lanthanum vanadium oxide (LaV3O9) [No. 20] by ML-r2SCAN → ε∞ 3.66
ReSi/InGaAs2(001) contact by ML-r2SCAN → interfacial energy 1.61 J/m²
lithium praseodymium germanide (Li8Pr7Ge10) [No. 65] by ML-r2SCAN → elastic shear modulus 47.3 GPa
(112)-oriented Ca3Sc2As16H6O49 surface [No. 15] by ML-r2SCAN+rVV10 → VBM depth below vacuum 7.45 eV
lanthanum iridium arsenide (LaIrAs2) [No. 166] by ML-HSE06 → estimated band-gap energy 0.00 eV
SrCu4O3 [Cm], (010) surface by ML-r2SCAN → VBM depth below vacuum 4.09 eV
amorphous Si49B24Ta14P13 oxynitride with 5% N by ML-r2SCAN with HSE06's shift (remark: a learned potential made the glass; this method failed a lab check) → estimated optical gap E_opt from Tauc extrapolation 5.08 eV
gold protactinium oxide (AuPaO4) [No. 140] by ML-r2SCAN → effective mass of a hole (m*h) 1.74 mₑ
Pa-3 ZnSe2(110)/I4/mmm Ba2HfS4(001) interface by ML-r2SCAN+rVV10 with HSE06 band edges → valence-band offset (film minus the substrate) 0.73 eV
MgSe [R3m] by ML-HSE06 → ε∞ 4.22
Fm-3m Pt(111) on R-3m Bi2Te2Se(0001) by ML-r2SCAN+rVV10 with HSE06 band edges (remark: this method failed a lab check) → Schottky barrier to the conduction band -0.54 eV
Pt7Ir [Fm-3m] by ML-PBEsol+SOC → electrical resistivity at 300 K 18.1 micro-ohm cm